Estimates, from a fitted model

# ML-estimated band gap [eV]; ML-estimated Debye temperature θ_D [kelvin]
CsZnZrSe₃ is 1.5 177
BaFe₁.₉₅Co₀.₀₅O₄ is 2.3 350
K₂Nd₂Sb₂Se₉ is 1.4 183
KLi4TaO5 (P-1) is 5.0 485
Ge0.2Sn0.8H4 is 5.6 192
Ge(CaSe₂)₂ is 2.1 236
GaP₀.₂₅Sb₀.₇₅ is 0.9 299
CsCa₃RuO₆ is 1.2 390
Ag₂SnCdS₄ is 1.8 204
Cu₈Si₀.₂₅Ge₀.₇₅Se₆ (Pmn2₁) is 1.1 236
Ba₂CaS₃ is 3.8 275
SiS₁.₇₇Se₀.₂₃ (P3̄m1) is 3.1 226
Sm2HfS5 is 1.5 295
K3BAs1.97Sb0.03 is 1.9 180
Cs₀.₉₅K₀.₀₅Rb₀.₉Cl₃ (Fm3̄m) is 3.6 125
LiIn₀.₆₂Ga₀.₃₈Te₂ is 1.8 182
KSnP (P6₃mc) is 1.1 260
Bi₀.₈₅La₀.₁₅NbO₄ (P2/c) is 3.2 343
Ag₀.₀₄Li₀.₄₆GePb₁.₇₅S₄ is 2.0 202
LiSb(SO₄)₂ is 4.8 304
CuH₄O₅S is 3.3 383
CuGa₀.₉₉Sn₀.₀₁S₂ is 2.4 351
La6P17As0.6Pt5.4 is 0.33 347
Cs₅Fe₄GeI₁₆ is 2.0 113
CH₆OAlBr₃ is 5.0 177
BiAlO₄ is 2.4 523
SrOCl is 4.0 252
Zr₀.₁Ti₀.₉S₃ is 1.1 330
BeCd₂HgSe₄ is 1.6 200
CdSi0.7Sn0.3As2 is 1.1 257
KDySe₂ is 3.1 236
Rb2RuO3 is 0.78 234